# Properties predicted by machine learning (not simulated directly)

Calculations on Sr3Zn3Cd2S8 [P-1] (at 300 K) with ML-DFT-r2SCAN yield a Wigner coherence term as a percentage of total κ<sub>L</sub> of 20.5.
Calculations on Ca<sub>5</sub>PdAu<sub>4</sub> [P4/mmm] with ML-DFT-r2SCAN yield an elastic constant C<sub>11</sub> of 85 GPa.
With ML-r²SCAN+rVV10, we obtain for Pb(111) on LiCl(110) (rock salt structure) (remark: this method failed a lab check) a W<sub>ad</sub> (capped at 2γ_metal) of 0.277 J/m^2.
Calculations on Mg<sub>5</sub>Pd<sub>4</sub>Zn [P4/mmm] with ML-DFT-r2SCAN yield a L* value of 87.9.
With ML-DFT-r2SCAN, we obtain for Pd<sub>5</sub>Au<sub>5</sub>In<sub>2</sub> [C2/m] a Debye characteristic temperature of 214 K.
With ML-r²SCAN+U, we obtain for AlInCu<sub>4</sub>O<sub>8</sub> [Imma] a net magnetization of 0.075 T.
Calculations on Sr(001) on top of W<sub>5</sub>Si<sub>3</sub>(101) with ML-r²SCAN+rVV10 (remark: this method failed a lab check) yield a W<sub>ad</sub> (capped at 2γ_metal) of 0.83 J/m^2.
With ML-DFT-r2SCAN, we obtain for Pd5LiSi [Immm] an imaginary part of the interband dielectric function at 5 eV of 4.96.